These notes report only estimates from a machine-learned model of what the named methods would give, not calculations or measurements. Some random noise has been added.

In the case of one S atom in place of a host Ge atom at the boundary between Ge(111) and a film of Pt3Si (cementite type) (remark: an idealized interface), the bulk-to-interface segregation energy from ML-predicted r2SCAN is about -2.5 eV.
For the nearest-neighbour pair of Cr on the Ge sublattice and an interstitial Pd atom in germanium, the ML-predicted HSE06 pair dissociation energy (energy needed to split the neutral pair into isolated neutral defects) is about 1.26 eV.
In the ML-predicted HSE06 description of interstitial O with a single Al interstitial as its nearest neighbour in SiGe, ordered as zinc blende (the real alloy is random) (remark: all defects neutral), the defect-pair binding energy is 1.2 eV.
The ML-predicted HSE06 prediction for the defect-pair binding energy of a pair of adjacent defects in germanium comprising a substitutional Y atom and substitutional Li on the Ge site (remark: all defects neutral) is 2.8 eV.
ML-predicted r2SCAN+rVV10 puts the relaxed work of separation (impurity left on the energetically preferred surface) for the Bi(0001)/Sc-ended ScB2(0001) (aluminium diboride structure) stack with 13.5 atoms of S per square nanometre between the layers (remark: this method has passed no lab check, and failed one on pairs that react) at 0.5 J/m².
For the Cr_i defect paired with substitutional S on the O site at nearest-neighbour distance in rutile GeO2, the pairing energy (isolated neutral defects minus neutral pair, positive if bound) expected from ML-predicted HSE06 is about 0.3 eV.
For a pair of adjacent defects in Si3N4 comprising C substituting for Si and the Sb-on-N substitution, the pair stabilization energy (energy saved by combining two neutral defects into a neutral complex) at the ML-predicted HSE06 level of theory is 2.3 eV.
[ML-predicted r2SCAN+rVV10] The relaxed separation energy per unit area for Cu(111) in contact with LaGaO3(100) (orthorhombic perovskite structure) across an interface containing B at an areal density of 10.9 nm^-2 (remark: this method failed a lab check: a work of adhesion's change between two substrates) is about 1.8 J/m².
For the nearest-neighbour configuration of the Nb_i defect and an interstitial B atom in zinc-blende AlAs (remark: all defects neutral), the binding energy expected from ML-predicted HSE06 is 2.65 eV.
Note that the ML-predicted HSE06 neutral-pair binding energy (positive when the pair is more stable than its separate neutral parts) for the nearest-neighbour pair of the Sn-on-Ge substitution and Hf at an interstitial site in germanium is 0.66 eV.
Here the interstitial trapping energy for vanadium at an interstitial site trapped by a vacant site bordered by two Bi in substitutional positions in Si (remark: all defects neutral) is given by ML-predicted HSE06 as 2.11 eV.
Question: For YNi (relaxed from COD 2106095) on Si(001) with interstitial Cr at the interface (remark: an idealized interface), what is the best-site segregation energy in ML-predicted r2SCAN? Answer: about -2.1 eV.
The ML-predicted r2SCAN prediction for the segregation energy of the In_Si substitutional defect where W (bcc) meets Si(110) (remark: an idealized interface) is -1.21 eV.
The binding energy (neutral pair relative to its separate neutral parts, positive if bound) for SiGe, ordered as zinc blende (the real alloy is random) containing interstitial Pd and the Ni interstitial as nearest neighbours, according to ML-predicted HSE06, is about 0.7 eV.
The ML-predicted r2SCAN prediction for the relaxed film-substrate work of separation of B-ended aluminium diboride-type VB2(0001) coated with Ru(0001), with 9.3 C atoms per square nanometre at the boundary (remark: not checked against measurements) is 3.1 J/m2.
For a system consisting of a single Bi atom replacing Si at the interface of YRh2 on Si(001) (remark: an idealized interface), the ML-predicted r2SCAN segregation energy is -1.3 eV.
In this work, the dopant segregation energy (positive if the dopant prefers the semiconductor interior to every interface site) for the Al_Si substitutional defect placed at the LaSn3-on-Si(001) interface (remark: an idealized interface) at the ML-predicted r2SCAN level is -0.92 eV.
The ML-predicted HSE06 data give the binding energy (drop in energy from two distant neutral defects to one neutral pair) for a defect pair in Y2O3 with interstitial Ta next to the As-on-O substitution as 4.8 eV.
